Estimates, from a fitted model

# ML-estimated enthalpy of formation ΔH_f [eV/at.]; ML-estimated Debye temperature θ_D [K]; ML-estimated volume per atom [Å³]; ML-estimated highest zone-center phonon frequency [THz]; ML-estimated polycrystalline bulk modulus [GPa]
Ti$_{0.96}$I$_{0.04}$H$_{1.5}$, -0.46 598 8.48 43.3 123
Zn$_{0.82}$Fe$_{0.18}$O, -1.76 407 12.05 17.8 141
VCu$_{2}$, 0.06 383 12.36 8.04 147